* ScB2/ZnO (10-10): ML-r2SCAN meta-GGA interface energy -1.93 J m-2
* Cu2Sb/AlSb (001): ML-r2SCAN meta-GGA interface energy 0.58 J m-2
* TaS2 on ZnO(000-1): ML-r2SCAN meta-GGA interface energy 0.22 J m-2
* HfNi2Ga/InGaP2 (110): ML-r2SCAN meta-GGA interface energy 0.44 J m-2
* ScRe2 on Ge(001): ML-r2SCAN meta-GGA interface energy 0.36 J m-2
* Ag3Sb/Cd2SeTe (110): ML-r2SCAN meta-GGA interface energy 0.45 J m-2
* PdSb/InGaP2 (110): ML-r2SCAN meta-GGA interface energy 0.63 J m-2
* Ti5Sn3/F-terminated diamond (001): ML-r2SCAN meta-GGA interface energy -2.65 J m-2
* ZrNi2Ga/SiGe (110): ML-r2SCAN meta-GGA interface energy 0.26 J m-2
* NiSb/CdZnTe2 (001): ML-r2SCAN meta-GGA interface energy 0.82 J m-2
* Ni4B3/Ga2AsSb (001): ML-r2SCAN meta-GGA interface energy 1.07 J m-2
* Rh2Si/CdS (10-10): ML-r2SCAN meta-GGA interface energy 1.24 J m-2
* Ti2Ga/BAs (001): ML-r2SCAN meta-GGA interface energy 0.69 J m-2
* Pd5B2 on Si(111), with segregated Te: ML-r2SCAN meta-GGA interface energy 0.20 J m-2
* HfSn/Si (111), with Se segregation: ML-r2SCAN meta-GGA interface energy 0.19 J m-2
* Ti5Si3/β-Ga2O3 (100): ML-r2SCAN meta-GGA interface energy -1.64 J m-2